InTlBr4 (indium thallium bromide) (space group Pnna) by ML-r2SCAN+rVV10 → estimated direct band gap 3.18 eV